Machine-learning estimates, not calculations

- Pd(111) on top of ZrRu(110): ML-r2SCAN+rVV10 work of separation 4.6 J/m^2
- ScB2(10-11) on top of Hf5Te4(110): ML-r2SCAN+rVV10 work of separation 1.6 J/m^2
- NiAl(110) on Nb2O5(110) (B-type pentoxide structure): ML-r2SCAN+rVV10 (remark: this method failed a lab check: a work of adhesion's change between two substrates) work of separation 1 J/m^2
- Cmcm SrSn(010) on Pnma SrCaGe(100): ML-r2SCAN+rVV10 (remark: this method failed a lab check: work of separation) work of separation 0.9 J/m^2
- Pm-3m TiRe(100) on P63/mmc WSe2(0001): ML-r2SCAN+rVV10 (remark: this method failed a lab check: work of separation) work of separation 1.3 J/m^2
- Fm-3m HfO2(111) on P42/mnm MgF2(101): ML-r2SCAN+rVV10 work of separation 1 J/m^2
- Ti2O(0001) on top of Nb2B3(111): ML-r2SCAN+rVV10 work of separation 4.6 J/m^2
- Fm-3m Al(111) on I41/a SrMoO4(112): ML-r2SCAN+rVV10 (remark: this method failed a lab check: work of separation) work of separation 0.6 J/m^2
- HgIn(01-12) on top of FeAl6(001): ML-r2SCAN+rVV10 work of separation 1.6 J/m^2
- R-3m CuRhO2(01-12) on Fm-3m Rb2O(100): ML-r2SCAN+rVV10 work of separation 0.6 J/m^2
- TaRu(101) on top of LaRh2(110): ML-r2SCAN+rVV10 work of separation 4.1 J/m^2
- La10Si8O3(10-10) on top of NbIr(100): ML-r2SCAN+rVV10 work of separation 3.5 J/m^2
- LiPb(10-11) on top of Pt2Si3(0001): ML-r2SCAN+rVV10 work of separation 2 J/m^2
- P63/mmc ZrNi3(10-10) on Pm-3m MgPd(111): ML-r2SCAN+rVV10 work of separation 3.2 J/m^2
- Mo5Si3(100) on top of Pt(111): ML-r2SCAN+rVV10 work of separation 4.9 J/m^2
- Fm-3m LiCl(100) on Fm-3m LiF(100): ML-r2SCAN+rVV10 work of separation 0.2 J/m^2
- PtSe2(0001) on top of Nb3B2(110): ML-r2SCAN+rVV10 work of separation 2.5 J/m^2
- I-42m V3S(110) on I4/mcm Mo2B(101): ML-r2SCAN+rVV10 work of separation 4.5 J/m^2
- Im-3m Na(110) on Pnnm Ti2Se(010): ML-r2SCAN+rVV10 work of separation 1 J/m^2
- RbTmS2(0001) on top of BaZnOS(110): ML-r2SCAN+rVV10 work of separation 0.7 J/m^2
- Pd2Si(0001) on top of LaMg(111): ML-r2SCAN+rVV10 work of separation 2.9 J/m^2
- Ti(0001) on top of Lu(10-10): ML-r2SCAN+rVV10 work of separation 3.3 J/m^2
- HfSiO4(101) on top of Li3Sb(110): ML-r2SCAN+rVV10 work of separation 1.6 J/m^2
- P63/mmc Tm(0001) on R-3m RbHoSe2(10-14): ML-r2SCAN+rVV10 (remark: this method failed a lab check: work of separation) work of separation 1.4 J/m^2